Values estimated by a neural network for real and hypothetical materials (not simulated directly).

interface of Ca₀.₅Pb₀.₅Zr₀.₂₅Ti₀.₇₅O₃ with SrZrO₃, coherently strained to (001)-oriented La₀.₅Bi₀.₅ScO₃; an ML model of a dielectric-dependent hybrid + spin-orbit coupling (remark: this method failed a lab check); hole barrier from the first layer into the second 1.70 eV